NaLa5Mg4W4O24 in Cm | ML-r²SCAN+rVV10 shifted to the HSE06 gap | Abbe value 28
Sc2WO6 in P212121 | ML-r²SCAN shifted to the HSE06 gap | Abbe value 27
NiV15Si8O56 in R3 | ML-r²SCAN shifted to the HSE06 gap | Abbe value 12
V4Te2Mo2S11O11 in P1 | ML-r²SCAN+rVV10 shifted to the HSE06 gap | Abbe value 7